# Predictions of a model fitted to DFT (not first-principles results)

Within ML-HSE06 with spin–orbit coupling, the junction between AlP and InAlAs (87.5% In) grown on InAs(001) (remark: this method failed a lab check) is found to have a hole barrier from the first layer into the second of -0.3 eV.

Within ML-r²SCAN, Fe7CoSn8Pt8W2 (#123) is found to have a bulk modulus of 160 GPa.

The (010) surface of Sr2BeAsP (Cmc21) (from the bulk band edges) was studied in ML-HSE, where its ionization potential equals 2.7 eV.

Y6Ti6Si3Ge8Ru (#6) was studied in ML-r²SCAN, where its bulk modulus equals 109 GPa.

A (010)-oriented surface of MgGeAs2 (#33) (from the bulk band edges) was studied in ML-HSE, where its ionization potential equals 5.4 eV.

CeZrIn6 (#123) was studied in ML-r²SCAN+rVV10, where its predicted band gap equals 0.0 eV.

SrCaMgAsP (#36) was studied in ML-HSE, where its electronic permittivity equals 7.3.

Ba9Y4Cu4Ge6O31 (#139) was studied in ML-r²SCANh, where its static permittivity equals 18.